Machine-learning estimates, not calculations

{"compound": "zircon-type HfSiO4", "system": "substitutional Sn on the Si sublattice beside B substituting for Si", "method": "ML-predicted HSE06", "remark": "shallow levels aren't counted", "transition level above valence band (0/-1) [eV]": 1.25}
{"compound": "monoclinic ZrO2", "system": "Na_Zr-N_i pair", "method": "estimated HSE06", "remark": "shallow levels aren't counted", "thermodynamic -4/-5 level above the valence band [eV]": 4.36}
{"compound": "ZB GaAs", "system": "aluminum in place of one gallium atom paired with copper replacing a gallium atom", "method": "estimated HSE06", "remark": "shallow levels aren't counted", "transition level above valence band (0/-1) [eV]": 0.16}
{"compound": "quartz-type GeO2", "system": "1NN complex of a vacancy left by a missing O atom with Na substituting for Ge", "method": "ML-HSE06", "remark": "shallow levels aren't counted", "transition level above valence band (+1/0) [eV]": 2.22}
{"compound": "α-quartz SiO2", "system": "complex of one Zn atom in place of a host Si atom and Hf on the Si sublattice at nearest-neighbour separation", "method": "surrogate HSE06", "remark": "shallow levels aren't counted", "energy of the +1/0 transition above the valence band top [eV]": 0.12}
{"compound": "tetragonal SrTiO3", "space_group": "I4/mcm", "system": "Ba_Ti-O_i complex", "method": "ML-HSE06", "remark": "shallow levels aren't counted", "0/-2 charge-state transition energy above the VBM [eV]": 1.45}
{"compound": "m-HfO2", "system": "extra, interstitial Fe atom beside a Si atom occupying a Hf site", "method": "surrogate HSE06", "remark": "shallow levels aren't counted", "+2/+1 level, VBM-referenced [eV]": 2.6}
{"compound": "InGaZnO4", "space_group": "P2/m", "system": "complex of Si at a Zn site and a Te_O substitution, an ordered alloy", "method": "surrogate HSE06", "remark": "shallow levels aren't counted", "thermodynamic charge transition level (+6/+4) from the valence band [eV]": 0.01}